Machine-learning estimates, not calculations

InP in F-43m, -1 state of the N interstitial, zinc-blende / surrogate r2SCAN / migration barrier 1.52 eV
Al2O3 in C2/m, +3 state of interstitial Mn, θ-phase / estimated r2SCAN / migration barrier 0.94 eV
zinc-blende CdTe, +2 state of Sb in interstitial configuration / estimated HSE06 / migration energy 0.8 eV
In2O3 in Ia-3, hafnium migration by the interstitial mechanism, bixbyite, charge +2 / ML-estimated HSE06 / migration barrier 1.92 eV